## Mn(NH3)2Br2 [C2/m]
ML-r2SCAN+U+rVV10 and HSE06 results
electronic permittivity: 3.0